Ru (101̄1)/ML HfSe₂ junction | ML-r2SCAN+rVV10 with HSE06 band edges (remark: this method failed a lab check) | electron injection barrier: 0.29 eV
monolayer BiOBr on Cu(100) | ML-r2SCAN+rVV10 with HSE06 band edges (remark: this method failed a lab check) | electron injection barrier: -0.51 eV
Ni (100)/ML WSe₂ junction | ML-r2SCAN+rVV10 with HSE06 band edges (remark: this method failed a lab check) | electron injection barrier: 0.84 eV
1T-TaS₂/ML PtS₂ junction | ML-r2SCAN+rVV10 with HSE06 band edges (remark: this method failed a lab check) | electron injection barrier: 0.96 eV
NiSi₂ (111)/ML ZrSe₃ junction | ML-r2SCAN+rVV10 with HSE06 band edges (remark: this method failed a lab check) | electron injection barrier: 0.35 eV
monolayer PdS2 on TaC(100) | ML-r2SCAN+rVV10 with HSE06 band edges (remark: this method failed a lab check) | electron injection barrier: 0.62 eV
Mo (111)/ML antimonene junction | ML-r2SCAN+rVV10 with HSE06 band edges (remark: this method failed a lab check) | electron injection barrier: 1.03 eV
Co (101̄0)/ML HfSe₂ junction | ML-r2SCAN+rVV10 with HSE06 band edges (remark: this method failed a lab check) | electron injection barrier: 0.21 eV
graphite/ML MoSSe (S side down) junction | ML-r2SCAN+rVV10 with HSE06 band edges (remark: this method failed a lab check) | electron injection barrier: 0.21 eV
Nb₂CS₂/ML SnSe₂ junction | ML-r2SCAN+rVV10 with HSE06 band edges (remark: this method failed a lab check) | electron injection barrier: 0.64 eV
Sc (0001)/ML TiS₃ junction | ML-r2SCAN+rVV10 with HSE06 band edges (remark: this method failed a lab check) | electron injection barrier: -0.05 eV
VN (100)/ML GaS junction | ML-r2SCAN+rVV10 with HSE06 band edges (remark: this method failed a lab check) | electron injection barrier: 0.40 eV
CoSi₂ (110)/ML SnO junction | ML-r2SCAN+rVV10 with HSE06 band edges (remark: this method failed a lab check) | electron injection barrier: 1.59 eV
Pd (111)/ML ZrS₃ junction | ML-r2SCAN+rVV10 with HSE06 band edges (remark: this method failed a lab check) | electron injection barrier: 0.43 eV
NbS₂/ML MoSSe (S side down) junction | ML-r2SCAN+rVV10 with HSE06 band edges (remark: this method failed a lab check) | electron injection barrier: 1.55 eV
WSi₂ (110)/ML WSi₂N₄ junction | ML-r2SCAN+rVV10 with HSE06 band edges (remark: this method failed a lab check) | electron injection barrier: 0.98 eV